monoclinic LaPO4(100) slab / ML-r2SCAN / E_surf: 0.65 J/m²
InGeSe (R-3m, No. 166) / ML-r2SCAN / modulus of elasticity in shear: 16.5 GPa
La-Fe-Ir compound La2FeIr3 (R-3m, No. 166), (0001) slab / ML-r2SCAN / E_surf: 1.48 J/m²
Ag2MgGeTe3Se (P1, No. 1), neutral vacant Ag site (VAg), silver-rich environment / ML-r2SCAN / formation enthalpy: 0.46 eV
trigonal Rb2PtC2(11-20) on top of orthorhombic Ag2GeS3(110) / ML-r2SCAN+rVV10 (remark: this method failed a lab check) / work of separation: 0.86 J/m²
Ni(100)–HfSe2 monolayer interface / ML-r2SCAN+rVV10 / unrelaxed W_sep: 1.34 J/m²
strontium silicide Sr2Si (Pnma, No. 62), Ag at an interstitial site (Ag_{i}), growth conditions giving the lowest defect formation energy / ML-r2SCAN with HSE06 band edges (remark: further charges may be stable) / defect formation enthalpy with the Fermi energy at midgap: 1.03 eV
Sr2Sn3S8 (C2/m) / ML-r2SCAN / formation energy per atom: -1.08 eV atom⁻¹
Ca(111) on YAlO3(001) (orthorhombic perovskite structure) / ML-r2SCAN+rVV10 with HSE06 band edges / n-type barrier height: 2.49 eV
Cu2(SO4)3(100) slab (C2/c, No. 15) / ML-r2SCAN / E_surf: 0.32 J/m²
FeNiH10Br5N3 (Cc, No. 9) / ML-r2SCAN+U+rVV10 / formation energy per atom: -0.57 eV atom⁻¹
hexagonal AuSn(10-10) on top of cubic Cu3VS4(110) / ML-r2SCAN+rVV10 (remark: this method failed a lab check) / work of separation: 0.84 J/m²
Li2BaMg(PO4)2(0001) slab (P-3, No. 147), from the bulk band edges / ML-r2SCAN / E_vac − E_VBM: 5.71 eV
Ag(111)–Sb2Te3 monolayer interface / ML-r2SCAN+rVV10 with HSE06 band edges (remark: this method failed a lab check) / n-type barrier height: -0.32 eV
non-crystalline B2O3-SiO2-Li2O (34.1 mol% B2O3 and 20.9 mol% Li2O, balance SiO2) / ML-r2SCAN with HSE06's shift (remark: a learned potential made the glass; this method failed a lab check) / predicted band gap energy by the Tauc method: 7.34 eV
hexagonal CaAgP(10-10)/cubic CsF(100) heterointerface / ML-r2SCAN+rVV10 with HSE06 band edges / hole barrier from the film into the substrate: 6.21 eV
Pcca BiGaO3(001) on P4/mmm TlAlF4(001) / ML-r2SCAN+rVV10 with HSE06 band edges / hole barrier from the film into the substrate: -0.10 eV
non-crystalline Si0.72B0.28O0.51N0.9 / ML-r2SCAN with HSE06's shift (remark: a learned potential made the glass; this method failed a lab check) / predicted band gap energy by the Tauc method: 4.77 eV
non-crystalline Se42Te31Ag27 / ML-r2SCAN (remark: a learned potential made the glass) / ε(0): 29.4
non-crystalline S48Ge26As26 / ML-r2SCAN+D3 (remark: a learned potential made the glass) / formation energy per atom (ΔEf): -0.13 eV atom⁻¹
Sn2Hg2As2O7 (C2), (110) surface, from the bulk band edges / ML-HSE06 / E_vac − E_VBM: 5.88 eV
Y-Ir-Al compound Y4IrAl12 (P-1, No. 2) / ML-r2SCAN / compression modulus: 89 GPa
Fd-3m Si(111) on Cmcm CaPtO3(110) / ML-r2SCAN+rVV10 with HSE06 band edges / hole barrier from the film into the substrate: 0.66 eV
Rb5GeAs3 (Pnma, No. 62) / ML-r2SCAN+rVV10 / effective mass of holes: 3.03 m₀